* Ti4Ni3 [Fm-3m, no. 225]: ML-GGA-PBEsol predicted band gap 0.00 eV
* MgTa3Ru4 [Pmmm]: ML-r²SCAN predicted band gap 0.00 eV
* amorphous Ca0.72Nb0.28: ML-r²SCAN (remark: a learned potential made the glass) formation energy 0.22 eV/atom
* AgBrCl2 [R-3m, no. 166]: ML-r²SCAN+rVV10 (remark: without LO-TO splitting) top optical phonon 266 cm-1
* crystalline Hf3WC4 gate on amorphous Al2O3: ML-r²SCAN (remark: a learned potential made the glass; this method failed a lab check) effective work function 3.80 eV
* Rh(111) on a δ-MoN-type MoN(0001) substrate: ML-r²SCAN+rVV10 (remark: this method failed a lab check) work of separation 3.51 J/m²
* amorphous SiO2/HfO2 with an oxide layer of U, at 10.9×10¹⁴ cations/cm²: ML-r²SCAN (remark: a learned potential made the glass; this method failed a lab check; the HfO2 is largely crystalline) threshold shift -0.257 V
* BaSnO3–LaLuO3 heterointerface on a (001) PbSnO3 substrate: an ML model of a dielectric-dependent hybrid with spin–orbit coupling (remark: this method failed a lab check) electron barrier from the first layer into the second 3.95 eV
* RbC4O2N2H3S [C2/m, no. 12]: ML-r²SCAN mean electron mass 4.0 m_e
* SrLaAgSSe2 [Cmc2_1, no. 36]: ML-HSE electronic permittivity 6.10
* Fd-3m NdMg2(100) on R-3c Al2O3(0001): ML-r²SCAN+rVV10 with HSE06 band edges (remark: this method failed a lab check; 4f levels left out) electron barrier 3.24 eV
* Mg5Se4S [Immm, no. 71], Tb-on-Mg substitution (TbMg): ML-HSE (remark: further charges may be stable; 4f levels left out) transition level above valence band (+1/0) 2.71 eV
* Cr4GeI4Br2 [P2_1/m, no. 11]: ML-r²SCAN+rVV10 hole mass 2.97 m_e
* monolayer phosphorene on RuAl(110): ML-r²SCAN+rVV10 unrelaxed work of separation 3.83 J/m²
* amorphous Si0.38Al0.32Y0.3O1.69: ML-HSE (remark: a learned potential made the glass) predicted gap with tail states 5.65 eV
* NaF(100) on top of AlP(110): ML-r²SCAN+rVV10 with HSE06 band edges valence offset (film less substrate) -5.01 eV
* Mg9V7SbO20 (1 1 0) [Pnma, no. 62], from the bulk band edges: ML-HSE ionization energy 3.86 eV
* amorphous Ge0.8As0.2: ML-r²SCAN+D3 (remark: a learned potential made the glass) formation energy -0.09 eV/atom
* Na3Pr2GdO6 [C2/c, no. 15]: ML-HSE (remark: 4f levels left out) predicted band gap 5.30 eV
* HgCd2Te3 [Cc, no. 9]: ML-r²SCAN mean lattice thermal conductivity with one isotope of each element at 300 K by the Boltzmann equation in r2SCAN 0.98 W/(m K)
* Si(111) covered by RhGe: ML-r²SCAN with HSE06 band edges (remark: this method failed a lab check) electron barrier 0.60 eV
* Sr2RuSbO6 [R-3, no. 148], T/K = 300: ML-r²SCAN isotopically pure lattice thermal conductivity 2.78 W/(m K)
* Li8Cr7InSi14Mo2O48 [P-1, no. 2], Li vacancy migration, ion charge: 1, path: the easiest: ML-HSE06 on a learned potential's paths migration barrier 1.37 eV
* FeCo(110)/LiBr(100) stack: ML-r²SCAN+rVV10 with HSE06 band edges (remark: this method failed a lab check) electron barrier 2.76 eV
* Lu4Zn4Ga6SO17 [I-43m], (110) surface: ML-r²SCAN ionization energy 5.32 eV
* Mg5TeSe4 [P3m1]: ML-HSE predicted band gap 2.06 eV
* Fm-3m Pt(100) on Fm-3m Na2Te(111): ML-r²SCAN+rVV10 with HSE06 band edges (remark: this method failed a lab check) electron barrier 0.40 eV
* Sr2LuBiO6 [P2_1/c, no. 14]: ML-r²SCAN shear modulus 73 GPa
* Zr15Ga8B16Pb6 [P3m1, no. 156]: ML-r²SCAN bulk modulus 106 GPa
* PbGe3S6 (1 0 0) [C2/m, no. 12]: ML-r²SCAN+rVV10 surface energy 0.18 J/m2
* TiB2 on InP(001): ML-r²SCAN with HSE06 band edges (remark: this method failed a lab check) electron barrier 0.33 eV
* Mg9Ga12Cu6Si8Pd20 [R3m, no. 160]: ML-r²SCAN predicted band gap 0.00 eV